Values estimated by a neural network for real and hypothetical materials:

Within ML-r2SCAN, Sc3Co2Si4 (space group C2/m, no. 12) is found to have a density of 4.42 g/cm³.